Estimated by a model fitted to DFT

Formula & Symmetry & Case & Method & Remark & Result \\
\hline
SiC & P63mc & O_C bound to a nearest-neighbour C vacancy in charge state -1, 4H & ML-estimated r2SCAN & - & diffusion barrier 3.44 eV \\
monoclinic HfO2 & - & Be_Hf-Si_Hf pair & surrogate HSE06 & shallow levels aren't counted & ε(+2/+1) referenced to the valence band edge 0.4 eV \\